# Output of a DFT surrogate for known or invented materials

According to ML-r2SCAN meta-GGA, RhBi₂ on top of α-Ga₂O₃ (0001) has an interfacial energy of 1.30 J m⁻².
At the ML-r2SCAN+rVV10 level, TaAs (001) [I4₁md] on top of Nb₅N₆ (101̄0) [P6₃/mcm] (remark: this method failed a lab check) shows a work of separation per unit area of 4.39 J m⁻².
According to ML-HSE06 hybrid DFT, monoclinic CaV(AsO₄)₂ in C2/m has an electronic dielectric constant of 3.59.
At the ML model of a learned potential level, amorphous Si45Ho30Ta25 oxide shows a density of 4.83 g/cm^3.
At the ML-r2SCAN+rVV10 level, Si-C-H glass (23 at.% C and 19 at.% H, balance Si, 2.199 g/cm3) (remark: a learned potential made the glass) shows an elastic modulus (E) of 114 GPa.
According to ML-r2SCAN with HSE06 band edges, As on O's site in AgMg2GaO4 in I-42m (remark: further charges may be stable) has a (+/0) defect level above the top of the valence band of 1.15 eV.
At the ML-r2SCAN, quasi-harmonic to first order level, orthorhombic SbKO₃ in Pna2₁ shows a direction-averaged linear expansion coefficient αL(300 K) computed with the r2SCAN functional of 13.0 ×10⁻⁶ K⁻¹.
According to ML-r2SCAN meta-GGA, monoclinic Ce₆P₂Se₃S in C2/m has a bulk modulus of 66 GPa.
At the ML-r2SCAN+rVV10 level, monolayer WSe₂ in contact with Ag (111) shows an unrelaxed interfacial cleavage energy of 0.64 J m⁻².
At the ML-r2SCAN meta-GGA level, hexagonal Zr₂PdGa₃ in P6₃/mmc shows a modulus of elasticity in shear of 77 GPa.
According to ML-r2SCAN meta-GGA, vuagnatite (CaAlSiO₄(OH)) has a heat of formation of -2.93 eV atom⁻¹.
According to an ML model of the study of adsorption in HSE06+D4 (starting from r2SCAN+rVV10's structures), the (100) facet of tetragonal La₇Sc₅In₈Pd₈ in P4̄m2 has an E_ads of CO (HSE06+D4) of -2.38 eV.
At the ML-r2SCAN+rVV10 with HSE06 band edges level, monolayer Bi₂Te₃ in contact with Ru (112̄0) (remark: this method failed a lab check) shows a Schottky barrier to the conduction band of -0.52 eV.
At the ML-HSE06 hybrid DFT level, triclinic MnGe₂O₄(SbO₄) in P1 shows an estimated energy gap of 2.91 eV.
At the ML-r2SCAN with HSE06 band edges level, the point defect v_{C} in tetragonal RbAgC₂ in P4/mmm (remark: further charges may be stable) shows a (0/−) defect level above the top of the valence band of 2.66 eV.
According to ML-r2SCAN meta-GGA, MgIr4 in R-3m has a bare plasma frequency ωpl of 6.73 eV.
According to ML-r2SCAN meta-GGA, tetragonal NiGe₅ in I4/mcm has a heat of formation of 0.11 eV atom⁻¹.
According to ML-HSE06 hybrid DFT, orthorhombic FeGeOS in Pca2₁ has a static dielectric constant of 13.0.
At the ML-r2SCAN+rVV10 with HSE06 band edges level, Se vacancy in MoSeO in P63mc (remark: further charges may be stable) shows a (0/−) defect level above the top of the valence band of 0.96 eV.
At the ML-r2SCAN meta-GGA level, Hf2TiTe2 in Fm-3m shows a modulus of elasticity in shear of 29.1 GPa.
According to an ML model of the study of adsorption in HSE06+D4 (starting from r2SCAN's structures), the (110) facet of tetragonal Rh₅Au₄ in I4/mmm has a nitrogen adsorption energy E_ads at the HSE06-D4 level of 0.12 eV.
According to ML-r2SCAN meta-GGA, tetragonal Mg₂PdLi₃Ge₄ in P4̄m2 has a bare plasma frequency ωpl of 5.50 eV.
According to ML-r2SCAN+rVV10, amorphous Bi36Ta34Zr30 oxide (remark: a learned potential made the glass) has a density of 7.55 g/cm^3.
At the ML-r2SCAN meta-GGA level, a Re₃Sr/amorphous HfO₂ gate stack (remark: a learned potential made the glass; this method failed a lab check) shows an EWF of 3.29 eV.
At the ML-r2SCAN meta-GGA level, amorphous 74SiO<sub>2</sub>–22TiO<sub>2</sub>–4SrO (mol%) (remark: a learned potential made the glass) shows an εs of 5.88.
According to ML-r2SCAN meta-GGA, the (110) facet of tetragonal RbGaH₄ in P4₂/nmc has a VBM depth below vacuum of 6.42 eV.
According to ML-r2SCAN+U+rVV10, tetragonal Ra₉Si₄Tc₆Pt₂O₃₃ in I4/mmm has a modulus of elasticity in shear of 74 GPa.
According to ML-r2SCAN+rVV10, Mo2Be in Pbcn has a heat of formation of -0.08 eV atom⁻¹.
At the ML-r2SCAN+rVV10 level, a dilute Zr solute in Sb in R-3m shows a ΔH_sol (elemental solute reference) of 0.27 eV.
At the ML-r2SCAN+rVV10 level, RuAl (110) on Ca-terminated CaSnO₃ (010) (remark: this method failed a lab check) shows an interface separation energy of 1.12 J m⁻².
According to ML-r2SCAN+rVV10, C2H16B9P in C2/m has an estimated energy gap of 4.19 eV.
At the ML-r2SCAN+rVV10 with HSE06 band edges level, P63/mmc NbSe2(0001) on Pna21 ZnGeN2(010) (remark: this method failed a lab check) shows a Schottky barrier to the conduction band of 2.02 eV.